| Crystal | Symmetry | Theory | Predicted E_gap [eV] |
|---|---|---|---|
| BiYO3 | R-3m, rhombohedral | ML-r²SCAN | 3.13 |